At the ML-r2SCAN level, Mg3Ga6HPt3N15 (space group Cmc2_1, no. 36) shows a net magnetization of 0.000 μB/atom.

At the ML-r2SCAN level, Al3Ag4F4 (space group Cm, no. 8) shows a net magnetization of 0.000 μB/atom.

At the ML-r2SCAN level, Er9HfB16AsH4O40 (space group P21/m) (remark: 4f moments left out) shows a net magnetization of 0.000 μB/atom.

At the ML-r2SCAN level, Sc3HfSe3 (space group Pm-3m) shows a net magnetization of 0.000 μB/atom.

According to ML-PBEsol, Mn3Ti2N6 (space group R-3m, no. 166) has a net magnetization of 0.001 μB/atom.

According to ML-r2SCAN+rVV10, Mn12H12Br6N6Re (space group P-1, no. 2) has a net magnetization of 0.000 μB/atom.

According to ML-r2SCAN+rVV10, Sr2DyRhTe6 (space group Cmcm, no. 63) (remark: 4f moments left out) has a net magnetization of 0.000 μB/atom.

According to ML-r2SCAN, Y2CoZnSb2 (space group Ibam, no. 72) has a net magnetization of 0.001 μB/atom.